## germanium monosulfide (Pnma)
ML-r2SCAN and r2SCAN+rVV10 results
high-frequency dielectric constant: 10.9

## Zr₂CrAs (Immm)
ML-PBEsol results
predicted band-gap energy: 0.00 eV

## Se₀.₅₇Ga₀.₃₃W₀.₁ glass
ML-r2SCAN+rVV10 results
remark: a learned potential made the glass
modulus of elasticity in tension: 39.2 GPa

## SrSi₄O₉(031) slab (Ima2), from the bulk band edges
ML-r2SCAN results
IP: 7.97 eV